These calculated values have been blurred a little, so none is exact.

Q: What is the approximate DFT (r2SCAN) Q (diffusion) for diffusion of the Sn_Ir-V_Ir complex in fcc Ir? A: about 4.37 eV.
Going by approximate DFT (r2SCAN), the Q (diffusion) for diffusion of the Au_Al-V_Al complex in fcc Al should be 1.08 eV.
Note on diffusion of the Co_Ru-V_Ru complex in hcp Ru: Q (diffusion) with approximate DFT (r2SCAN) is about 4.60 eV.
If approximate DFT (r2SCAN) is used for diffusion of the In_Mo-V_Mo complex in bcc Mo, the resulting Q (diffusion) is about 4.68 eV.
System: diffusion of the Cr_Rh-V_Rh complex in fcc Rh; functional: approximate DFT (r2SCAN); Q (diffusion): 3.96 eV.
When diffusion of the Co_Ta-V_Ta complex in bcc Ta is treated with approximate DFT (r2SCAN), the Q (diffusion) is 4.27 eV.
Method: approximate DFT (r2SCAN); property: Q (diffusion); structure: diffusion of the Nb_Co-V_Co complex in hcp Co; value: about 2.44 eV.
The approximate DFT (r2SCAN) value of the Q (diffusion) for Cr migration by the vacancy mechanism in Rh (Fm-3m, fcc, on Rh's site, paired with a vacancy of Rh) is about 3.71 eV.
Note on diffusion of the Sn_Al-V_Al complex in fcc Al: Q (diffusion) with approximate DFT (r2SCAN) is about 1.05 eV.
Property: Q (diffusion); system: diffusion of the Re_Ni-V_Ni complex in fcc Ni; approximate DFT (r2SCAN) value: about 3.6 eV.
Entry for diffusion of the Au_Co-V_Co complex in hcp Co: approximate DFT (r2SCAN) Q (diffusion) = 2.4 eV.
